Machine-learning estimates, not calculations

* fcc Co(110) grown on Ba3SnO(110): ML-r²SCAN+rVV10 interface separation energy 1.37 J m⁻²
* VRh3(110) grown on Cu6Sn5(001): ML-r²SCAN+rVV10 interface separation energy 4.1 J m⁻²
* Pd13Te3(111) grown on TiW(111) [bcc (111)]: ML-r²SCAN+rVV10 interface separation energy 5.65 J m⁻²
* NbC(100) grown on Lu2SiO5(10-1): ML-r²SCAN+rVV10 (remark: this method failed a lab check: work of separation) interface separation energy 1.17 J m⁻²
* Ti3Ge(101) grown on RbLuO2(0001): ML-r²SCAN+rVV10 (remark: this method failed a lab check: work of separation) interface separation energy 0.43 J m⁻²
* MoB2(10-14) grown on RbF(100): ML-r²SCAN+rVV10 (remark: this method failed a lab check: work of separation) interface separation energy 0.61 J m⁻²
* ScPt(110) grown on SrPd2(111): ML-r²SCAN+rVV10 interface separation energy 2.22 J m⁻²
* K2PtS2(011) grown on CuRhO2(11-20): ML-r²SCAN+rVV10 interface separation energy 1.07 J m⁻²